Estimated by a model fitted to DFT

According to ML-r2SCAN+rVV10, the cubic GeTe(110)/pyrochlore Ca2Ta2O7(110) interface has a W_sep of 0.47 J/m².

At the ML-r2SCAN+rVV10 level, the hexagonal VP(10-10)/monoclinic Co2Al9(001) interface shows a W_sep of 2.94 J/m².

At the ML-r2SCAN+rVV10 level, the cubic TmAu(111)/cubic BaSnO3(100) interface (remark: this method failed a lab check: work of separation) shows a W_sep of 3.27 J/m².

At the ML-r2SCAN+rVV10 level, the hexagonal Ru(0001)/monoclinic CuAl(10-1) interface shows a W_sep of 4.11 J/m².

According to ML-r2SCAN+rVV10, the monoclinic Pd7Se2(001)/cubic YMg(100) interface has a W_sep of 4.82 J/m².

At the ML-r2SCAN+rVV10 level, Cmcm ScGe(010) on C2/m Ni3Sn4(100) shows a W_sep of 2.53 J/m².

At the ML-r2SCAN+rVV10 level, the orthorhombic ZrSi(010)/cubic Cu3TaS4(100) interface (remark: this method failed a lab check: work of separation) shows a W_sep of 1.26 J/m².

At the ML-r2SCAN+rVV10 level, Cmcm NbB(010) on Pnma SrCO3(101) (remark: this method failed a lab check: work of separation) shows a W_sep of 0.89 J/m².